Output of a DFT surrogate (not calculations)

According to ML-r²SCAN, orthorhombic MgLa8Al2 (Immm, No. 71) has a LSPR quality factor −ε′/ε″ (λ = 633 nm) of 0.53.
At the ML-r²SCAN level, orthorhombic Mg2CoPd (Amm2, No. 38) shows a net magnetization of 0.017 T.
At the ML-r²SCAN level, orthorhombic Ba6Ge5Ga (Cmmm, No. 65) shows an interband ε2 at 5 eV of 5.76.
According to ML-r²SCAN with HSE06 band edges, a vanadium substitutional on Y in orthorhombic Y3GaS6 (Cmc2_1, No. 36) (under the most favorable growth conditions for the defect) (remark: further charges may be stable) has an E_form at the VBM (q = 0) of 1.10 eV.
At the ML-r²SCAN level, trigonal Ti6Nb2V (P-3m1, No. 164) shows a color coordinate L* of 77.8.
According to ML-r²SCAN0, tetragonal HfAl4Cu2O10 (P4/nmm, No. 129) has an estimated smallest direct band-gap energy Eg,dir of 4.28 eV.
According to ML-r²SCAN+rVV10, tetragonal AgBaSe2 (I-42d, No. 122) has a mean atomic volume of 28.4 Å³/atom.
According to ML-r²SCAN+U shifted to the HSE06 gap, NaMgTi2F8 (Cmmm) has a direct-transition absorption coefficient α(589 nm) of 0.0 per μm.
According to ML-r²SCAN, orthorhombic TbCrO3 (Pnma, No. 62) has a strongest IR peak position of 452 cm-1.
According to ML-r²SCAN+rVV10, triclinic HgTlCl4 (P-1, No. 2) has a conduction-band density-of-states effective mass of 2.15 mₑ.
At the ML-r²SCAN level, Sc2VFe2Si4P2W (P-3m1) shows a R(450 nm) of 46.3 %.
At the ML-r²SCAN level, tetragonal Ti5Mn2SiC5 (P4/mmm, No. 123) shows a net magnetization of 0.003 T.